Machine-learning estimates, not calculations

monoclinic HfO2 (space group P2_1/c), (Lu(Hf) + N(O)) complex by surrogate HSE06 (remark: shallow levels aren't counted) -> (+3/+2) thermodynamic transition level above the valence band edge 1.52 eV
Si, (Na(i) + Na(i)) complex by estimated HSE06 (remark: shallow levels aren't counted) -> (+2/0) thermodynamic transition level above the valence band edge 0.98 eV
GaN, (Be(i) + Ga(i)) complex by ML-HSE06 (remark: shallow levels aren't counted) -> (+5/+3) thermodynamic transition level above the valence band edge 1.27 eV
theta-Al2O3 (space group C2/m), complex of an interstitial F atom and an interstitial vanadium atom by ML-estimated HSE06 (remark: shallow levels aren't counted) -> (+2/+1) thermodynamic transition level above the valence band edge 0.49 eV
monoclinic ZrO2 (space group P21/c), P on Zr's site next to interstitial H by ML-estimated HSE06 (remark: shallow levels aren't counted) -> (+2/0) thermodynamic transition level above the valence band edge 3.25 eV
2H-WS2, (C(W) + Mo(W)) complex by surrogate HSE06 (remark: shallow levels aren't counted) -> (-1/-2) thermodynamic transition level above the valence band edge 1.11 eV
anatase TiO2 (space group I41/amd), interstitial Cu next to interstitial H by surrogate HSE06 (remark: shallow levels aren't counted) -> (+4/+3) thermodynamic transition level above the valence band edge 0.51 eV
4H-SiC (space group P6_3mc), (B(C) + Ge(C)) complex by estimated HSE06 (remark: shallow levels aren't counted) -> (+1/0) thermodynamic transition level above the valence band edge 0.78 eV
AlN, (Na(Al) + C(i)) complex by ML-estimated HSE06 (remark: shallow levels aren't counted) -> (+4/+3) thermodynamic transition level above the valence band edge 0 eV
sinoite (Si2N2O), (C(O) + Ti(Si)) complex by ML-predicted HSE06 (remark: shallow levels aren't counted) -> (+2/+1) thermodynamic transition level above the valence band edge 0.26 eV
bromellite (BeO), (Ga(Be) + Be(i)) complex by estimated HSE06 (remark: shallow levels aren't counted) -> (+3/+1) thermodynamic transition level above the valence band edge 4.52 eV
rhombohedral LaAlO3 (space group R-3c), (Na(La) + Sc(La)) complex by ML-estimated HSE06 (remark: shallow levels aren't counted) -> (-1/-2) thermodynamic transition level above the valence band edge 0.66 eV
alpha-quartz GeO2 (space group P3121), Fe on Ge's site next to Ti on Ge's site by estimated HSE06 (remark: shallow levels aren't counted) -> (0/-1) thermodynamic transition level above the valence band edge 3.13 eV
fluorite CaF2, (Na(Ca) + S(F)) complex by ML-HSE06 (remark: shallow levels aren't counted) -> (+2/0) thermodynamic transition level above the valence band edge 3.03 eV
monoclinic InGaZnO4 (space group P2/m), (Co(i) + H(i)) complex, an ordered alloy by ML-HSE06 (remark: shallow levels aren't counted) -> (+3/+2) thermodynamic transition level above the valence band edge 1.52 eV
monoclinic ordered Hf0.5Zr0.5O2 (space group Pc), (Te(O) + Te(O)) complex, an ordered alloy by estimated HSE06 (remark: shallow levels aren't counted) -> (0/-2) thermodynamic transition level above the valence band edge 5.13 eV